Estimated by a model fitted to DFT

YB$_2$ (11-20) grown on Li$_2$S (110) was studied in estimated r²SCAN+rVV10 (remark: this method failed a lab check: work of separation), where its work of separation equals 1.4 J/m².
Pt$_2$B (10-10) grown on V$_2$AlC (0001) was studied in estimated r²SCAN+rVV10, where its work of separation equals 5.2 J/m².
Within estimated r²SCAN+rVV10, ZrSiSe (001) grown on HoTl (111) is found to have a work of separation of 1.2 J/m².
Within estimated r²SCAN+rVV10, TaO$_2$ (100) grown on Ti$_3$InN (111) is found to have a work of separation of 2.9 J/m².
Within estimated r²SCAN+rVV10, a CoAl (110)/β-gallia-structured Ga$_2$O$_3$ (010) stack (remark: this method failed a lab check: a work of adhesion's change between two substrates) is found to have a work of separation of 2.6 J/m².
GeAsSe (001) grown on Sr$_3$GeO (010) was studied in estimated r²SCAN+rVV10, where its work of separation equals 0.7 J/m².
GaAs (110) grown on DyNiSb (110) was studied in estimated r²SCAN+rVV10, where its work of separation equals 1.3 J/m².
Within estimated r²SCAN+rVV10, P63/mmc Ru(0001) on Fm-3m ThSe(100) is found to have a work of separation of 2.7 J/m².